Properties predicted by machine learning for known or invented materials (not simulated directly).

ScRh on CdTe(001) by ML-r2SCAN with HSE06 band edges (remark: this method failed a lab check) => electron barrier height 0.31 eV
Cs₂Nd₂(PtO₃)(TeO₃)I₄ [Pm], temperature: 300 by ML-r²SCAN => lattice contribution to the thermal conductivity at 300 K (directional average, single isotope per element, r2SCAN + BTE) 0.49 W m⁻¹ K⁻¹